# Learned estimates of DFT results for known or invented materials (not calculations)

We ran ML-r2SCAN+rVV10 with HSE06 band edges on a nitrogen atom occupying a sulfur lattice site (N(S)) in P-phase copper(I) tetrathiomolybdate (remark: further charges may be stable) and found that its acceptor ionization energy (-/0) is 0.9 eV.
We ran ML-r2SCAN+U on the (21-34) facet of MgMnF6 [R-3] and found that its ionization potential is 9.7 eV.
When the interface of In0.8125Al0.1875As0.5625P0.4375 with ZnTe on a (001) InAs substrate is calculated with ML-HSE06 with spin–orbit coupling (remark: this method failed a lab check), the valence-band edge of In0.8125Al0.1875As0.5625P0.4375 above that of ZnTe is -0.1 eV.
When P-3m1 HfS2(0001) on Cmcm Sr2Ta2O7(010), fit 2 is calculated with ML-r2SCAN+rVV10 with HSE06 band edges, the valence-band edge of HfS2 above that of Sr2Ta2O7 is 0.4 eV.
When MgCuBi3Sb3Pt8 [P4/mmm] is calculated with ML-r2SCAN+rVV10, the shear modulus of elasticity is 34 GPa.
When Cs3KCdCl6 [R-3c] is calculated with ML-r2SCAN+rVV10, the estimated E_gap is 4.8 eV.
When LaY12SbPd3Pt [P1] is calculated with ML-r2SCAN meta-GGA, the shear modulus of elasticity is 24 GPa.
We ran ML-r2SCAN meta-GGA on the RhPb/c-BN (110) metal-semiconductor junction and found that its interface energy per unit area is 3.6 J/m^2.
We ran ML-r2SCAN meta-GGA on Ho on ZnO(10-10) and found that its interface energy per unit area is -7.1 J/m^2.
We ran ML-r2SCAN, quasi-harmonic to first order on UPtGa [P-62m] and found that its average linear CTE at room temperature (r2SCAN) is 11 ppm/°C.
When Sn3S5 [P1] is calculated with ML-r2SCAN+U, the effective mass of a hole (m*h) is 1.1 m_e.
When NdNiBN [P4/nmm] is calculated with ML-r2SCAN meta-GGA, the room-temperature resistivity is 25 uOhm cm.
We ran ML-r2SCAN meta-GGA on the (010) facet of Mg3CuO4 [Cm] and found that its E_surf is 1.2 J/m^2.
We ran ML-HSE06 with spin–orbit coupling on the interface of Hg0.625Zn0.3125Mg0.0625Te with CdTe on a (110) MgTe substrate (remark: this method failed a lab check) and found that its conduction-band edge of CdTe above that of Hg0.625Zn0.3125Mg0.0625Te is 0.7 eV.
We ran ML-r2SCAN with HSE06's shift on melt-quenched amorphous Ti–Y–Hf–O (16.9 at.% Ti, 10.9 at.% Y, 7.4 at.% Hf and 64.9 at.% O) (remark: a learned potential made the glass; this method failed a lab check) and found that its estimated Tauc gap is 4.3 eV.
We ran ML-r2SCAN+rVV10 with HSE06 band edges on a FeAs2 (101)/BaSnO3 (100) stack and found that its valence-band edge of FeAs2 above that of BaSnO3 is 2.2 eV.
We ran ML-r2SCAN+U on TlFeTc2O8 [P-1] and found that its estimated E_gap is 0.0 eV.
We ran ML-r2SCAN meta-GGA on SrAu2Zn2In [P-3m1] and found that its ħω_p is 5.9 eV.
When a neutral missing oxygen atom (V(O)) in wolframite-type gallium orthoniobate (O-rich) is calculated with ML-r2SCAN meta-GGA, the formation energy E_f is 5.3 eV.
We ran ML-r2SCAN with HSE06 band edges on N on O's site in Zn2WO4 [C2/c] (in the growth that favours it most) (remark: further charges may be stable) and found that its defect formation energy at mid-gap is 0.5 eV.
When the Rh (001)–NaCl (001) interface is calculated with ML-r2SCAN+rVV10 with HSE06 band edges, the electron Schottky barrier is 2.7 eV.
We ran ML-r2SCAN+rVV10 with HSE06 band edges on rhombohedral Ga2O3 (0001) covered by TiSi2 (001) (Fddd) (remark: this method failed a lab check) and found that its electron Schottky barrier is 0.7 eV.
When melt-quenched amorphous GeAsTeSe (atomic ratio Ge:As:Te:Se = 5:38:13:44) is calculated with ML-r2SCAN+D3 (remark: a learned potential made the glass), the estimated bandgap without tail states is 1.5 eV.
When Ru2P on β-Ga2O3(001) is calculated with ML-r2SCAN with HSE06 band edges (remark: this method failed a lab check), the electron Schottky barrier is 0.9 eV.